Source of all values: a machine-learned model estimating the named method's output, not calculations or measurements. Some random noise has been added.

The estimated r2SCAN functional places the segregation energy for an extra Fe atom between lattice sites at the plane of contact between HfGe (FeB type) and Si(110) (remark: an idealized interface) at -2.8 eV.
For reference, the estimated r2SCAN separation energy per unit area (after relaxation, impurity kept on the side that minimizes the energy) for RuAl(110) on orthorhombic perovskite-type SrHfO3(001) with S at 2.1 atoms per nm² where the two meet (remark: not checked against measurements) is about 0.5 J/m².
The estimated r2SCAN data give the relaxed separation work (lower of the values for leaving the impurity on the film or on the substrate) for the Sn(100)/Ta-ended TaB2(0001) (aluminium diboride structure) junction incorporating O at an areal density of 8.1 nm^-2 (remark: not checked against measurements) as 0.4 J/m2.
What does estimated HSE06 give for the binding energy (energy released when two neutral defects form a neutral pair) of the first-neighbour pair formed by a single W atom replacing Sc and a single Pd interstitial in Sc2O3? about 1.0 eV.
For the binding energy for the Cr_i defect paired with Cu at a site normally held by Ge at nearest-neighbour distance in SiGe (remark: all defects neutral), the estimated HSE06 value is about 1.8 eV.
Method: estimated r2SCAN+rVV10; property: interfacial work of separation; structure: Au(111) in contact with rock salt-type BaO(001) across an interface containing F at an areal density of 9.4 nm^-2 (remark: this method failed a lab check: a work of adhesion's change between two substrates); value: about 0.9 J/m2.
If estimated r2SCAN is used for Rh on Si(001) with Zn substituting for Si at the interface (remark: an idealized interface), the resulting segregation energy is -1.78 eV.
For one Nb atom in an interstitial position at the interface between NbGe2 and Si(001) (remark: an idealized interface), the solute segregation energy (energy with the dopant at its preferred interface site less that with it in the semiconductor) at the estimated r2SCAN level of theory is -2.21 eV.
If you need the work of adhesion (energy per area to part the interface into relaxed surfaces, leaving the impurity where the energy is lower) for Ag(111) deposited over 9.3e14 Cr atoms per square centimetre on sinoite-type Si2N2O(010) (remark: this method failed its lab check), estimated r2SCAN+rVV10 gives 1.91 J/m².
In estimated r2SCAN, the segregation energy (negative when the best interface site is more stable than a site inside the semiconductor) associated with the Pt_i defect placed at the Sn-on-Si(110) interface (remark: an idealized interface) is -2.18 eV.
